Rough figures, taken from calculations and perturbed at random.

Property: Eb (energy cost of separating the pair) for neutral defects; system: the F(i)–B(Si) pair in 4H-SiC (remark: B_Si–F_i can rearrange into a lower defect); approximate HSE06 value: about 3.4 eV.
Density functional theory with approximate r2SCAN with HSE06 band edges puts the electron injection barrier for a Nb3Rh contact to silicon (001) (remark: this method failed its lab check) at 0.17 eV.
Next is Co alloyed with Sb (T = 650 K), where approximate r2SCAN puts the segregation energy at the most favorable site at -1.09 eV.
Approximate PBE0 Eb (energy cost of separating the pair) for B(Si)′ + B(Si)′ -> (B(Si)-B(Si))′′ for B on Si's site next to B on Si's site in HfSiO4 (I41/amd): about -0.04 eV.
Approximate HSE06 Eb (energy cost of separating the pair) for Fermi level at the host's own trapped hole's level for the N(O)–C(O) pair in monoclinic HfO2 (remark: C_O–N_O(+7) may not be converged; the host may rearrange around C_O(+6); C_O(+6) may not be converged; the host may rearrange around N_O(+6); N_O(+6) may not be converged; a level of C_O–N_O may be missing): -4.4 eV.
